All values below are estimates from a machine-learned model of what the named method would give, not calculations or measurements. Some random noise has been added.

Note that the ML-r²SCAN work of separation after relaxation for the Au (001)/Nb2C (01-12) (anti-CdI2 structure) stack with an amount of oxygen equivalent to 1/3 ML between the layers (remark: not checked against measurements) is about 1.2 J/m².
The value we adopt for the ML-r²SCAN interfacial work of separation of the Ta (110)/GaN (10-10) (wurtzite structure) junction incorporating 3.0 atoms/nm² of magnesium (remark: not checked against measurements) is about 1.9 J/m².
Turning to Ca (111) deposited over nitrogen at a dose of 6.2e14 cm^-2 on Ti-ended Ti2AlC (0001) (211 MAX structure) (remark: not checked against measurements), the ML-r²SCAN interfacial work of separation (both surfaces relaxed, impurity retained by the one that binds it more strongly) amounts to 2.43 J/m².
The relaxed interfacial work of separation for a layer of CuPd (110) on a substrate of Hf-ended SrHfO3 (101) (orthorhombic perovskite structure) with 1.1e15 carbon atoms per square centimetre sandwiched between them (remark: not checked against measurements), according to ML-r²SCAN, is about 0.5 J/m².
ML-r2SCAN+rVV10 | an overlayer of Ti (0001) on HfC (001) (rock salt structure) with phosphorus at an areal density of 12.1 nm^-2 at the buried interface (remark: this method has passed no lab check, and failed one on pairs that react) | separation energy per unit area (after relaxation, impurity kept on the side that minimizes the energy) | 1.8 J/m²
For an interface holding manganese at 1/4 monolayer coverage between Cu (001) and TaB (111) (CrB structure) (remark: not checked against measurements), ML-r²SCAN gives the work of separation after relaxation as about 3.74 J/m².
In this work, the work of separation (relaxed, with the impurity staying on whichever surface gives the lower energy) for the NiAl (110)/Ti2N (110) (anti-rutile structure) junction incorporating an amount of fluorine equivalent to 1/3 ML (remark: not checked against measurements) at the ML-r²SCAN level is 0.1 J/m².
With ML-r2SCAN+rVV10, the relaxed interfacial work of separation for Al-ended Ti2AlN (0001) (211 MAX structure) coated with Ag (001), with chlorine at an areal density of 6.5 nm^-2 at the boundary (remark: this method has passed no lab check, and failed one on pairs that react) is 0.57 J/m².
In this work, the work of adhesion (energy per area to part the interface into relaxed surfaces, leaving the impurity where the energy is lower) for In (101)/La-ended La2SiO5 (010) (X1 oxyorthosilicate structure) with a sheet density of 7.3e14 carbon atoms per cm² between film and substrate (remark: this method failed a lab check: a work of adhesion's change between two substrates) at the ML-r2SCAN+rVV10 level is 0.46 J/m².
The ML-r²SCAN functional places the relaxed work of separation (impurity left on the energetically preferred surface) for an overlayer of Cu (111) on In2O3 (01-12) (corundum structure) with 0.67 ML of boron at the buried interface (remark: not checked against measurements) at about 2.0 J/m².
Note that the ML-r²SCAN relaxed work of separation (impurity left on the energetically preferred surface) for the interface between Cu (111) and HfO2 (111) (baddeleyite structure) containing 10.3 atoms/nm² of boron (remark: not checked against measurements) is 0.6 J/m².
ML-r2SCAN+rVV10 predicts the relaxed adhesion energy (work per area to split the interface, minimized over which surface keeps the impurity) for an overlayer of Ir (001) on Na2O (111) (antifluorite structure) with chromium at an areal density of 13.5 nm^-2 at the buried interface (remark: this method failed a lab check: a work of adhesion's change between two substrates) to be 2.1 J/m².
For the work of adhesion (energy per area to part the interface into relaxed surfaces, leaving the impurity where the energy is lower) for an overlayer of CoAl (110) on TaN (11-20) (ε-TaN structure) with 0.57 ML of sulfur at the buried interface (remark: this method has passed no lab check, and failed one on pairs that react), the ML-r2SCAN+rVV10 value is about 0.48 J/m².
Turning to an overlayer of Pt (111) on O-ended PtCoO2 (0001) (delafossite structure) with sulfur at a dose of 1.0e15 cm^-2 at the buried interface (remark: not checked against measurements), the ML-r²SCAN separation energy per unit area (after relaxation, impurity kept on the side that minimizes the energy) amounts to 0.2 J/m².
With the ML-r2SCAN+rVV10 functional, the work of separation (relaxed, with the impurity staying on whichever surface gives the lower energy) for an overlayer of Cu (111) on Ti2N (111) (anti-rutile structure) with zirconium at a coverage of 0.45 ML at the buried interface (remark: this method has passed no lab check, and failed one on pairs that react) works out to 3.5 J/m².
